Surrogate-model predictions

estimated r2SCAN run on Ge, Ag interstitial [0], diamond-cubic finished: kinetic barrier to long-range diffusion = 0.25 eV
ML-predicted r2SCAN run on ZnTe, +1 state of Nb_Zn–V_Zn pair, zinc-blende finished: migration barrier = 1.57 eV